Estimates for ideal, clean interfaces

Imm2 Cu2GeTe3(121) on P6322 Ni3N(10-11) / ML-r²SCAN+rVV10 / work per unit area to separate the interface into two free surfaces: 2.86 J m⁻²
film of cubic ZrRu(100) on tetragonal BaZrN2(001) / ML-r²SCAN+rVV10 (remark: this method failed a lab check: work of separation) / work per unit area to separate the interface into two free surfaces: 1.67 J m⁻²